Machine-learning estimates for possibly hypothetical materials (not simulated directly):

- Si21.6Y12.7Sc4.2O47.3N14.1 glass: ML-DFT-HSE06 (remark: a learned potential made the glass) predicted gap with tail states 4.58 eV